Estimates for ideal, clean interfaces

Task: estimate the estimated r²SCAN+rVV10 result for InSe(0001) [P6₃/mmc] on top of trigonal CaO₂H₂(0001).
Answer: work of separation 0.21 J m-2

Q: What does estimated r²SCAN+rVV10 give for Cmcm VB(010) on Pm-3n Nb3Sn(110)?
A: The work of separation is 5.22 J m-2.

Q: What does estimated r²SCAN+rVV10 give for L12 VIr₃(111) on top of tetragonal SnO₂(110) (remark: this method failed a lab check: work of separation)?
A: The work of separation is 1.83 J m-2.

Q: What does estimated r²SCAN+rVV10 give for cubic Nb₃Al₂C(100) on top of orthorhombic ZnSiN₂(010) (remark: this method failed a lab check: work of separation)?
A: The work of separation is 2.86 J m-2.

Q: What does estimated r²SCAN+rVV10 give for P63mc Ru7B3(10-10) on Pmmn RuB2(001)?
A: The work of separation is 5.23 J m-2.

Task: estimate the estimated r²SCAN+rVV10 result for bcc Ta(100) on top of cubic BaSnO₃(100) (remark: this method failed a lab check: work of separation).
Answer: work of separation 3.25 J m-2

Task: estimate the estimated r²SCAN+rVV10 result for orthorhombic SrNbO₃(010) on top of cubic InP(110) (remark: this method failed a lab check: work of separation).
Answer: work of separation 1.22 J m-2

Task: estimate the estimated r²SCAN+rVV10 result for α-MoGe₂(100) on top of hexagonal Nb₃Se₄(11-20).
Answer: work of separation 1.53 J m-2

Task: estimate the estimated r²SCAN+rVV10 result for cubic LuS(100) on top of orthorhombic Bi₂SiO₅(100) (remark: this method failed a lab check: work of separation).
Answer: work of separation 2.86 J m-2

Task: estimate the estimated r²SCAN+rVV10 result for bcc Mo(100) on top of monoclinic As₂S₃(010) (remark: this method failed a lab check: work of separation).
Answer: work of separation 2.9 J m-2

Task: estimate the estimated r²SCAN+rVV10 result for MAX-phase Zr₂InN(0001) on top of rhombohedral GaF₃(10-14) (remark: this method failed a lab check: work of separation).
Answer: work of separation 3.64 J m-2

Task: estimate the estimated r²SCAN+rVV10 result for tetragonal Zr₂Ni(110) on top of hexagonal Ti(0001).
Answer: work of separation 3.97 J m-2

Q: What does estimated r²SCAN+rVV10 give for Sr(001) on Ni₂B(112) (CuAl2 type) (remark: this method has passed no lab check, and failed one on pairs that react)?
A: The work of separation is 2.36 J m-2.

Q: What does estimated r²SCAN+rVV10 give for β-Mo₂N(100) on top of orthorhombic Ni₂Ge(101)?
A: The work of separation is 3.7 J m-2.

Task: estimate the estimated r²SCAN+rVV10 result for CsCl-type PrCd(100) on top of rhombohedral Ni₃Se₂(11-20).
Answer: work of separation 3.33 J m-2

Task: estimate the estimated r²SCAN+rVV10 result for tetragonal GeO₂(110) on top of tetragonal CdGeAs₂(101).
Answer: work of separation 0.68 J m-2

Task: estimate the estimated r²SCAN+rVV10 result for P6/mmm HfB2(0001) on R-3m Ti5Al2C3(0001).
Answer: work of separation 8.42 J m-2

Task: estimate the estimated r²SCAN+rVV10 result for fcc Pd(110) on top of monoclinic Bi₂In₄S₉(100) (remark: this method failed a lab check: work of separation).
Answer: work of separation 1.44 J m-2

Q: What does estimated r²SCAN+rVV10 give for Fm-3m InTe(100) on I4/m Ta4N5(001)?
A: The work of separation is 1.36 J m-2.

Q: What does estimated r²SCAN+rVV10 give for cubic LuRh₂(110) on top of fluorite-type NiSi₂(110)?
A: The work of separation is 3.82 J m-2.

Q: What does estimated r²SCAN+rVV10 give for tetragonal FePt(001) on top of defect chalcopyrite ZnAl₂Te₄(100) (remark: this method failed a lab check: work of separation)?
A: The work of separation is 1.66 J m-2.

Q: What does estimated r²SCAN+rVV10 give for cubic AlAs(110) on top of cubic Rb₂O(111)?
A: The work of separation is 0.38 J m-2.

Q: What does estimated r²SCAN+rVV10 give for cubic YPd₃(110) on top of L12 CuAu₃(100)?
A: The work of separation is 3.2 J m-2.

Task: estimate the estimated r²SCAN+rVV10 result for Pnma TiSi(210) on Pm-3m Na3OCl(100) (remark: this method failed a lab check: work of separation).
Answer: work of separation 1.3 J m-2